Learned estimates of DFT results for materials that may not exist (not calculations).

[ML-r2SCAN+rVV10] calcium tin magnesium telluride (Ca3Sn3MgTe8) (space group R-3m): plasma energy ħω_p = 1.9 eV
[ML-r2SCAN] TiGa3P3Au6 (space group Pmmm): plasma energy ħω_p = 4.1 eV
[ML-r2SCAN] intermetallic Ti5ScAl4 (space group P4/mmm): plasma energy ħω_p = 3.0 eV
[ML-r2SCAN] Pd3Te2Se2 (space group P4212): plasma energy ħω_p = 2.5 eV
[ML-r2SCAN] In6IrPd4Pt (space group Cmmm): plasma energy ħω_p = 6.2 eV
[ML-r2SCAN] YRh4ZnAl2 (space group P4/mmm): plasma energy ħω_p = 3.9 eV
[ML-r2SCAN] intermetallic Pt2AgIn2 (space group P4/mbm): plasma energy ħω_p = 5.9 eV
[ML-r2SCAN] Zr2GaC (space group R3m): plasma energy ħω_p = 3.9 eV
[ML-r2SCAN] praseodymium palladium antimonide (PrPdSb) (space group P63/mmc): plasma energy ħω_p = 1.8 eV
[ML-r2SCAN] intermetallic CrPt2Cu (space group P4/mmm): plasma energy ħω_p = 4.9 eV
[ML-r2SCAN+U] strontium manganese molybdenum oxide (Sr3Mn2MoO9) (space group P-3m1): plasma energy ħω_p = 1.2 eV
[ML-r2SCAN] intermetallic La2Fe16Re3Mo (space group R-3m): plasma energy ħω_p = 2.1 eV
[ML-r2SCAN+rVV10] barium bismuth arsenide (Ba8Bi3As3) (space group C2): plasma energy ħω_p = 1.2 eV
[ML-r2SCAN] FeCo6Ru (space group Fm-3m): plasma energy ħω_p = 5.6 eV
[ML-r2SCAN+rVV10] intermetallic Ca2La9Bi10Pt7 (space group P-62c): plasma energy ħω_p = 1.6 eV
[ML-r2SCAN] intermetallic YSrIn (space group I4mm): plasma energy ħω_p = 2.6 eV
[ML-r2SCAN] Ca2Rh7Al (space group P-4m2): plasma energy ħω_p = 3.5 eV
[ML-r2SCAN] Hf4Co4Si7 (space group I4/mmm): plasma energy ħω_p = 2.2 eV
[ML-r2SCAN] Ta4MnRu3 (space group Pmmm): plasma energy ħω_p = 4.3 eV
[ML-r2SCAN] intermetallic BaMgAg2Au (space group I-4m2): plasma energy ħω_p = 4.8 eV
[ML-r2SCAN] Al2ZnCrGe2Mo4 (space group P3m1): plasma energy ħω_p = 2.3 eV
[ML-r2SCAN] Sc3MnSiSn8Rh2 (space group Cm): plasma energy ħω_p = 2.7 eV
[ML-r2SCAN] intermetallic ScPtZn2 (space group Pmmn): plasma energy ħω_p = 4.4 eV
[ML-r2SCAN] SrY4Ga16AsPd6 (space group P-6m2): plasma energy ħω_p = 3.5 eV
[ML-r2SCAN] intermetallic Ba2SrLa3 (space group P4/mmm): plasma energy ħω_p = 2.1 eV
[ML-r2SCAN] Ba2YbCr2Re2As4Pd2 (space group I-4m2): plasma energy ħω_p = 2.1 eV
[ML-r2SCAN+U+rVV10] Ir3SbO8 (space group P3m1): plasma energy ħω_p = 1.2 eV
[ML-r2SCAN] yttrium cobalt oxide (Y11Co4O9) (space group P2/m): plasma energy ħω_p = 1.7 eV
[ML-r2SCAN] intermetallic Lu2Mg3ScPt3 (space group P222): plasma energy ħω_p = 3.0 eV
[ML-r2SCAN] scandium hafnium silicide (ScHf3Si4) (space group Pm): unscreened plasma frequency ωp from the r²SCAN functional = 3.2 eV
[ML-r2SCAN] Mn2Ni5Rh5 (space group Pmmm): unscreened plasma frequency ωp from the r²SCAN functional = 4.4 eV
[ML-r2SCAN] intermetallic CaAgW (space group P-3m1): plasma energy ħω_p = 3.9 eV